Values estimated by a neural network for real and hypothetical materials

| formula | symmetry | case | theory | remark | result |
|---|---|---|---|---|---|
| GdTeCl | Pmmn | (001) surface | ML-r2SCAN+rVV10 | - | ionization potential 5.94 eV |
| GaAs(111)A with a LiTa3O8(110) overlayer, lattice match 2 | - | - | ML-r2SCAN+rVV10 with HSE06 band edges | - | valence offset (film less substrate) -4.27 eV |
| In0.1875Ga0.8125As0.25Sb0.75/InAlAs (In content 75%) interface, (001) orientation, at the in-plane lattice constant of InAs | - | - | ML-HSE06 + spin-orbit coupling | this method failed a lab check | electron barrier from the first layer into the second -0.25 eV |
| Ag3SbS4 | #121 | - | ML-r2SCAN meta-GGA | without LO-TO splitting | highest zone-center phonon frequency 340 cm⁻¹ |
| ZrSiS/ML HfSe2 contact | - | - | ML-r2SCAN+rVV10 with HSE06 band edges | this method failed a lab check | electron barrier 0.28 eV |
| amorphous SiO2/HfO2 with a mixed-oxide dipole layer (75% Lu, 25% Eu) | - | - | ML-r2SCAN meta-GGA | a learned potential made the glass; this method failed a lab check; the HfO2 is largely crystalline | threshold shift -0.302 V |
| CaBa5Cs3Cl15 | #143 | - | ML-r2SCAN+rVV10 | - | mean electron effective mass 0.63 electron masses |
| HfNi2O5 | #2 | evaluated at temperature T = 300 K | ML-r2SCAN meta-GGA | - | isotopically pure lattice thermal conductivity 7.2 W/(m K) |
| interface between Be3Ir and a-HfO2 | - | - | ML-r2SCAN meta-GGA | a learned potential made the glass; this method failed a lab check | effective work function 3.59 eV |
| two-layer LiAuI4 | - | - | ML-r2SCAN+rVV10 | this method failed a lab check | work of separation 0.247 J/m² |
| Zn4Se3S | #160 | H in an interstitial position | an ML model of the study of a defect (r2SCAN, against HSE06's band edges) | further charges may be stable | defect's formation energy in mid-gap, under the growth that favours it 2.02 eV |
| OsO2F | #15 | evaluated at temperature T = 300 K | ML-r2SCAN+U | - | isotopically pure lattice thermal conductivity 21.8 W/(m K) |
| amorphous Ga57Y39Ti4 oxide | - | - | ML-HSE06 hybrid DFT | a learned potential made the glass | predicted gap with tail states 4.57 eV |
| InScTeO6 | #150 | - | ML-r2SCAN meta-GGA | - | predicted band gap 3.23 eV |
| stannic sulfide (SnS2) | #164 | H in an interstitial position | an ML model of the study of a defect (r2SCAN+rVV10, against HSE06's band edges, with one trapped carrier's self-interaction removed) | further charges may be stable | defect's formation energy in mid-gap, under the growth that favours it 0.62 eV |
| Mo2CuLi2O8 | #2 | - | ML-r2SCAN+U | - | shear modulus 35.5 GPa |
| Ta2AlC on CdS(000-1) | - | - | ML-r2SCAN meta-GGA | - | interface energy -0.55 J/m² |
| TiN(001) on a B-ended AlB2(10−14) substrate | - | - | ML-r2SCAN+rVV10 | this method failed a lab check | work of separation 1.66 J/m² |
| Sc6BiTe4 | #63 | (041) surface | an ML model of the study of adsorption in HSE06+D4 (starting from r2SCAN+rVV10's structures) | - | adsorption energy of O by HSE06+D4 -3.21 eV |
| SrSn2As2(0001)/GaAs(100) interface, lattice match 2 | - | - | ML-r2SCAN+rVV10 | this method failed a lab check | work of separation 0.61 J/m² |
| ZrW2N4 | Pnnm | - | ML-r2SCAN meta-GGA | - | mean linear thermal expansion at 300 K 4.3 ppm/K |
| Ti4CuBaO10 | #2 | neutral vacancy on the Ba sublattice, Ba-rich growth conditions | ML-r2SCAN meta-GGA | - | formation energy 9.12 eV |
| In0.8125Ga0.1875As/AlAs0.6875Sb0.3125 on GaSb(001) | - | - | ML-HSE06 + spin-orbit coupling | this method failed a lab check | hole barrier from the first layer into the second 0.04 eV |
| Ba3As3PPb6S4 | R-3m | (01-111) surface | ML-r2SCAN+rVV10 | - | work function 3.58 eV |
| boron monophosphide (BP) | #216 | H in an interstitial position | ML-r2SCAN with HSE06 band edges | further charges may be stable | transition level above valence band (+1/0) 1.15 eV |
| a-S58Te29Ge10Sb3 | - | - | ML-r2SCAN with HSE06's shift | a learned potential made the glass; this method failed a lab check | predicted Tauc gap 1.10 eV |
| MgS0.6875Se0.1875Te0.125/InGaAs (In content 6.25%) interface, (110) orientation, at the in-plane lattice constant of AlAs | - | - | ML-HSE06 + spin-orbit coupling | this method failed a lab check | electron barrier from the first layer into the second -0.56 eV |
| SiGe (Ge content 93.75%)/SiGe (Ge content 68.75%) interface, (110) orientation, at the in-plane lattice constant of Si0.75Ge0.25 | - | - | ML-HSE06 + spin-orbit coupling | this method failed a lab check | hole barrier from the first layer into the second 0.27 eV |
| MgGeAs2(001) with a tetragonal GeO2(101) overlayer | - | - | ML-r2SCAN+rVV10 with HSE06 band edges | - | valence offset (film less substrate) -2.64 eV |
| Sn3MoO8 | R-3m | - | ML-HSE06 hybrid DFT | - | predicted band gap 1.53 eV |
| monolayer MoSSe (S side down) on NbS2 | - | - | ML-r2SCAN+rVV10 | - | unrelaxed work of separation 0.34 J/m² |
| MnCa2F6 | #64 | evaluated at temperature T = 300 K | ML-r2SCAN meta-GGA | - | isotopically pure lattice thermal conductivity 3.4 W/(m K) |